Surrogate-model predictions

According to surrogate r²SCAN+rVV10, P213 CoSi(111) on P6/mmm MgB2(10-10) has a work of separation per unit area of 4.3 J m⁻².